# Values estimated by a neural network for materials that may not exist

triclinic B1 F5 Ho2 O6 Se2 [P1̄, triclinic] by ML-DFT (r2SCAN) → stiffness matrix element C44 33 GPa